Machine-learning estimates, not calculations

ML-predicted r2SCAN+rVV10 gives the HfMo2(100)/Al(111) interface a work of separation of 4.3 J/m².